Learned estimates of DFT results for materials that may not exist:

Pt4CuSb3 (space group P63/mmc)
functional: ML-r²SCAN
G: 32.0 GPa

monoclinic Cr2LaO8Tl (space group C2/c)
functional: ML-r2SCAN+rVV10
G: 20.1 GPa

tetragonal RuSbSr (space group P4/nmm)
functional: ML-r2SCAN+rVV10
G: 31.5 GPa

cubic CaMg8SrTe2 (space group F-43m)
functional: ML-r²SCAN
G: 18.6 GPa